Estimated by a model fitted to DFT

surrogate HSE06 predicts that the nearest-neighbour pair of a single Ag atom replacing Si and one Si atom in an interstitial position in diamond cubic Si (Fd-3m) has a E_B (neutral) of 3.09 eV.

estimated DFT-HSE06 predicts that the complex formed by an indium atom occupying a zinc lattice site and an interstitial vanadium atom in wurtzite zinc oxide (P63mc) has a pair binding energy (energy cost of separating the pair) for In_Zn^+1 + vanadium_i^+1 + e⁻ → (In_Zn-vanadium_i)^+1 of -0.35 eV.

ML-predicted HSE06 predicts that Si occupying one Ge site in the first coordination shell of Se occupying one O site in quartz-type GeO2 has a binding energy (positive if they attract) (Se_O(+1) + Si_Ge(0) → Se_O–Si_Ge(+1)) of -0.1 eV.

ML-HSE06 gives the first-neighbour pair formed by one Cl atom in place of a host O atom and substitutional Si on the O site in β-Ga2O3 (C2/m) a binding energy with the Fermi level at the host's own trapped hole's level of -1.3 eV.

estimated HSE06 predicts that a complex of an extra, interstitial F atom and a Li interstitial in hexagonal La2O3 has a binding energy, neutral complex from neutral partners of 4.48 eV.

ML-estimated HSE06 predicts that an extra Li atom between lattice sites and the Ta-on-Hf substitution side by side in HfZrO4 (Pc) (an ordered alloy) has a neutral complex dissociation energy of 0.69 eV.

ML-predicted HSE06 predicts that the B_Al-Re_Al pair in theta-Al2O3 has a fixed-charge binding energy (q = +1) of 0.2 eV.

surrogate HSE06 predicts that a complex of a missing S atom and an extra, interstitial Fe atom in bulk 2H-MoS2 has a binding energy for E_F pinned at the conduction band's bottom of 1.9 eV.

ML-predicted HSE06 predicts that a pair made of substitutional Sn on the Zr site and a vanadium interstitial defect in m-ZrO2 has a binding energy Eb (energy released on pairing) for Sn_Zr^{0} + vanadium_i^{2+} ⇌ (Sn_Zr-vanadium_i)^{2+} of 0.27 eV.

ML-predicted HSE06 gives one B atom in place of a host Hf atom paired with one S atom in place of a host O atom at nearest-neighbour distance in monoclinic HfO2 (P21/c) an energy lowering upon pairing, B_Hf(-2) + S_O(0) → B_Hf–S_O(-2) of 1.85 eV.

ML-HSE06 predicts that one Sr atom in place of a host B atom and the Se-on-N substitution side by side in bulk hexagonal BN has a binding energy when E_F lies at the conduction band's bottom of 2.3 eV.

estimated HSE06 predicts that Be on In's site next to Si on In's site in bixbyite In2O3 has a neutral complex dissociation energy of 2.1 eV.